Surrogate-model predictions (not simulated directly).

We ran ML-r2SCAN shifted to the HSE06 gap on Sr2ZnTiS5 [Cmc21] and found that its nc(589 nm) is 2.87.
When monoclinic GeLaRu [C2/m, monoclinic] is calculated with ML-r2SCAN meta-GGA, the ρλ along the most favorable axis is 20.1 ×10⁻¹⁶ Ω m².
We ran ML-r2SCAN meta-GGA on Ag3Pd3Au5 [C2/m] and found that its worst-axis ρ0λ is 15.0 ×10⁻¹⁶ Ω m².
We ran ML-r2SCAN meta-GGA on hexagonal AuNi4Pd2Pt2Zn2 [P-6m2, hexagonal] and found that its L* is 82.7.
We ran ML-DD-r2SCANH with spin-orbit coupling on triclinic GeS6SiSn [P1, triclinic] and found that its DD-r²SCANH Eg(min. direct) − Eg(fundamental) is 0.083 eV.
When P6422 TaSi2(10-10) on Pm-3m CsPbF3(100) is calculated with ML-r2SCAN+rVV10 with HSE06 band edges (remark: this method failed a lab check), the Schottky barrier height for holes is 1.67 eV.
When Zr3Cu3Sb4 [I-43d] is calculated with ML-r2SCAN meta-GGA, the Debye characteristic temperature from the first moment of the phonon spectrum is 271 K.
When PrSeF [P63/mmc] (at 300 K) is calculated with ML-r2SCAN meta-GGA, the heat-capacity-weighted phonon–phonon linewidth in per cent of frequency is 1.52.
When cubic CdLiN [F-43m, cubic] is calculated with ML-r2SCAN meta-GGA, the average phonon wavenumber is 300 cm⁻¹.
We ran ML-r2SCAN+rVV10 shifted to the HSE06 gap on triclinic C9H15HfOSe [P-1, triclinic] and found that its Abbe number (νd) is 22.2.
When monoclinic Ba2Se5Zn3 [Cm, monoclinic] is calculated with ML-r2SCAN meta-GGA, the E_coh (SOC) is 3.50 eV atom⁻¹.
When trigonal Ag4Au7Pd [P3m1, trigonal] is calculated with ML-r2SCAN meta-GGA, the DOS(EF) (with SOC) is 0.286 per eV per atom.
We ran ML-r2SCAN meta-GGA on tetragonal Au3Mg [P4/mmm, tetragonal] and found that its reflectivity (650 nm) is 83.4 %.
When monoclinic O4SeSn [Cc, monoclinic] is calculated with ML-r2SCAN meta-GGA, the F_vib(200 K) is 55.6 meV/atom.
We ran ML-r2SCAN+rVV10 on monoclinic Cl2H2S3U [C2/m, monoclinic] and found that its predicted electronic band gap Eg with SOC included is 0.87 eV.
When amorphous Ta94Mg6 oxide is calculated with ML-r2SCAN+rVV10 (remark: a learned potential made the glass), the mean bond distance is 1.962 angstrom.